Estimated by a model fitted to DFT

## diamond cubic Si in Fd-3m, first-neighbour pair formed by a single Cl interstitial and a single Cu interstitial
ML-estimated HSE06 results
stabilization energy of the pair in Cl_i(+1) + Cu_i(0) → Cl_i–Cu_i(+1): 0.51 eV